MgPd9Al2 (P4/mmm) by ML-DFT (r2SCAN) (remark: probably metallic, and in good metals electrons carry most of the heat) => amorphous limit of the lattice thermal conductivity 0.85 W/m-K
Ba$_{2}$Te$_{3}$ (Immm, #71) by ML-r2SCAN+rVV10 => Debye temperature from the first moment of the phonon density of states 150 K
SrCo$_{2}$Ga$_{9}$ (P6/mmm, #191) by ML-DFT (r2SCAN) => magnetic moment 0.000 μB/atom
Sr$_{3}$La$_{6}$Y$_{5}$SeO$_{12}$ (P2/m, #10) by ML-DFT (r2SCAN) => K 93 GPa
CaNiCrO$_{6}$ (P312, #149) by ML-r2SCAN+U and HSE06 => maximum thickness-mode electromechanical coupling coefficient k_t² 0.29 %
Ag$_{2}$FeCl$_{5}$ (C2/c, #15), temp. 300 K by ML-r2SCAN+U => lattice thermal conductivity κ$_{l}$ in the c direction 0.49 W/m-K
AlS (R$\bar{3}$m, #166) by ML-r2SCAN+rVV10 => elastic modulus 51 GPa
Ta$_{3}$AsP$_{6}$O$_{24}$ (R3, #146) by ML-r2SCAN shifted to the HSE06 gap => theoretical maximum power conversion efficiency of a 0.5 μm thick solar cell from direct absorption 0.0 %
BeSiAs$_{2}$ (I$\bar{4}$2d, #122) by ML-DFT (r2SCAN) => maximum thickness-mode electromechanical coupling coefficient k_t² 0.25 %
SrPb$_{7}$Zr$_{4}$Ti$_{4}$O$_{24}$ (Fmm2, #42) by ML-DFT (r2SCAN) => elastic modulus 146 GPa
NbTcNi6 (P4/mmm) by ML-DFT (r2SCAN) => ε$_{2}$ at 1.5 eV excluding the intraband (Drude) term 49.8
Na$_{6}$MnTe$_{4}$ (P6$_{3}$mc, #186) by ML-r2SCAN+rVV10 and HSE06 => magnitude of the piezoelectric charge constant under hydrostatic pressure 5.51 pC/N
Cu$_{4}$CdAl (C2/m, #12) by ML-DFT (r2SCAN) => elastic modulus c$_{66}$ 75.0 GPa
HgGa$_{2}$TeS$_{3}$ (P1, #1), temp. 300 K by ML-r2SCAN+rVV10 => frequency at which the normalised accumulated lattice thermal conductivity reaches 50% 24.8 cm^-1
GdICl$_{2}$ (P2$_{1}$/m, #11) by ML-r2SCANh, of the electrons alone, at long wavelengths => n$_{max}$ − n$_{min}$ 0.203
V$_{4}$GaRe$_{3}$ (P6$_{3}$/mmc, #194) by ML-DFT (r2SCAN) => mass density 12.7 g/cm^3
Ag$_{2}$ZrPd$_{3}$ (P4/mmm, #123) by ML-DFT (r2SCAN) => estimated E$_{g}$^SOC 0.00 eV
InCuPdAu2 (F-43m) by ML-DFT (r2SCAN) => estimated E$_{g}$^SOC 0.00 eV
Y$_{5}$Pt$_{2}$O$_{12}$ (C2/m, #12) by ML-DFT (r2SCAN) => F$_{vib}$(1000 K) -220 meV per atom
TiMoCr4 (F-43m) by ML-DFT (r2SCAN) => Θ$_{D}$ 438 K
Fe$_{2}$Y$_{4}$F$_{9}$ (C2/c, #15) by ML-DFT (r2SCAN) => spin polarization of the density of states at the Fermi level -96 %
NBrSF2 (Cm) by ML-r2SCAN+rVV10 shifted to the HSE06 gap => static refractive index n(0) 1.75
C$_{30}$H$_{32}$Cl$_{2}$O$_{2}$Se$_{2}$Si$_{2}$ (P$\bar{1}$, #2) by ML-r2SCAN+rVV10 shifted to the HSE06 gap => static refractive index n(0) 1.87
Ca5Y5Ti3V3 (P4/mmm) by ML-DFT (r2SCAN) => plasmonic quality factor −ε$_{1}$/ε$_{2}$ at 633 nm 0.27